1. HfCo6Al6 (space group Imm2): ML-DFT (r2SCAN) Debye characteristic temperature 534 K
2. TiAuZnAl (space group Pmmm): ML-DFT (r2SCAN) Debye characteristic temperature 349 K
3. LaMg6Zn2 (space group P4/mmm): ML-DFT (r2SCAN) Debye characteristic temperature 314 K
4. BaPt4In4 (space group P4_2/nmc): ML-DFT (r2SCAN) Debye characteristic temperature 161 K
5. Ru2ZrGa (space group Fm-3m): ML-DFT (r2SCAN) Debye characteristic temperature 377 K
6. Al16C8TeS7 (space group I-4): ML-DFT (r2SCAN) Debye characteristic temperature 636 K
7. H2SO4 (space group P2_12_12_1): ML-r2SCAN+rVV10 Debye characteristic temperature 354 K
8. CaRhZn (space group Pnma): ML-DFT (r2SCAN) Debye characteristic temperature 279 K
9. Sr3Ca5Ga3Ge3IN4 (space group P2_1/m): ML-r2SCAN+rVV10 Debye characteristic temperature 344 K
10. Sr2CaLa (space group P4/mmm): ML-DFT (r2SCAN) Debye characteristic temperature 156 K
11. ordered CrAs0.5Sb0.5 (space group Pmmn): ML-DFT (r2SCAN) Debye characteristic temperature 345 K
12. Ag3Zn2Al (space group P4/mmm): ML-DFT (r2SCAN) Debye characteristic temperature 247 K